Rough figures, taken from calculations and perturbed at random.

The interfacial segregation energy relative to bulk Si₀.₅Ge₀.₅ obtained with approximate DFT-r2SCAN for an interfacial Ga_Ge or Ga_Si defect in the Si₀.₅Ge₀.₅/Si(001) heterostructure (incorporated dose: 0.84x10^14 at/cm2) (remark: the alloy is an ordered stand-in) is 0.14 eV.
The approximate DFT-r2SCAN prediction for the ΔE_seg (bulk Ge → interface) of Bi in place of Ge or Si at the interface of Si0.5Ge0.5 on Ge(001) (1.55×10¹⁴ per cm²) (remark: the alloy is an ordered stand-in) is about -0.06 eV.
The short answer is that the approximate DFT-r2SCAN interfacial segregation energy relative to bulk Al₀.₂₅Ga₀.₇₅N for P in place of N at the interface of Al0.25Ga0.75N on GaN(0001) (0.71×10¹⁴ per cm²) is about -0.3 eV.
The approximate DFT-r2SCAN functional places the interfacial segregation energy relative to bulk GaAs for substitutional B on the Ga or In site at the In₀.₅Ga₀.₅P/GaAs(001) heterointerface (incorporated dose: 1.56x10^14 at/cm2) at -0.1 eV.
Within approximate DFT-r2SCAN, the interfacial segregation energy relative to bulk GaAs for substitutional Zn on the Al or Ga site at the AlAs/GaAs(001) heterointerface (incorporated dose: 0.78x10^14 at/cm2) comes to about 0.11 eV.
